1. Rh2Ga3Pt2 (space group Cmmm, no. 65): ML-r²SCAN DOS at the Fermi level 0.329 per eV per atom